Estimated by a model fitted to DFT

When the W_Al-I_O complex in alpha-Al₂O₃ is calculated with estimated HSE06, the pairing energy (energy cost of separating the pair) for (I_O–W_Al)[+] from I_O[+] + W_Al[0] is 0.74 eV.
We ran ML-HSE06 on the Zn_Al-Mo_Al complex in AlN (aluminum nitride) (remark: shallow levels aren't counted) and found that its donor level (+/0) below E_c is 3.18 eV.
We ran ML-estimated HSE06 on the F_S-As_S complex in zinc-blende ZnS (remark: shallow levels aren't counted) and found that its transition level (0/2-) above E_v is 3.07 eV.
When the Cuᵢ-Nb_Ga complex in GaN (gallium nitride) is calculated with ML-HSE06, the pairing energy (energy cost of separating the pair) for p-type limit, E_F = E_v is -1.22 eV.
We ran ML-HSE06 on the Si_O-C_La complex in A-type La₂O₃ and found that its pairing energy (energy cost of separating the pair) for (C_La–Si_O)[7+] from C_La[+] + Si_O[6+] is 1.94 eV.
When the Si_Hf-C_O complex in zircon-type HfSiO₄ is calculated with ML-HSE06 (remark: shallow levels aren't counted), the donor level (+/0) above E_v is 3.46 eV.
When the In_Al-Hf_La complex in rhombohedral AlLaO₃ (R3̄c) is calculated with ML-predicted HSE06, the pairing energy (energy cost of separating the pair) for (Hf_La–In_Al)[2+] from Hf_La[+] + In_Al[+] is 0.15 eV.
We ran ML-estimated HSE06 on the As_Si-Ag_Si complex in Si (remark: shallow levels aren't counted) and found that its acceptor level (0/-) below E_c is 0.31 eV.
When C on O's site next to interstitial Na in rutile GeO2 (P42/mnm) is calculated with surrogate HSE06, the pairing energy (energy cost of separating the pair) for (C_O–Naᵢ)[0] from C_O[-] + Naᵢ[+] is 0.64 eV.
When Mo migration by the interstitial mechanism in SnO (P4/nmm) (tetragonal, charge +3) is calculated with ML-predicted r²SCAN, the migration barrier is 1.07 eV.
We ran ML-HSE06 on the Liᵢ-Nb_W complex in 2H-WS₂ (P6₃/mmc) and found that its pairing energy (energy cost of separating the pair) for n-type limit, E_F = E_c is 0.46 eV.
We ran ML-estimated HSE06 on the Ta_Hf-Sn_Hf complex in polar orthorhombic HfO₂ (Pca2₁) (remark: shallow levels aren't counted) and found that its transition level (4-/5-) below E_c is 0.53 eV.